These calculated values have been blurred a little, so none is exact

When one Cd atom in place of a host Ga atom as a nearest neighbour of one C atom in place of a host Ga atom in wurtzite GaN is calculated with approximate HSE06, the binding energy of the complex formed via C_Ga(+1) + Cd_Ga(-1) → C_Ga–Cd_Ga(0) is 1.47 eV.